Machine-learning estimates, not calculations

Crystal & Symmetry & Case & Method & Complex binding energy for C(O)^2- + I(O)^- -> (C(O)–I(O))^3- (energy cost of separating the pair) [eV] \\
\hline
polar orthorhombic hafnium oxide & #29 & carbon-iodine pair (C(O)–I(O)) & ML-DFT-HSE06 & 0.35 \\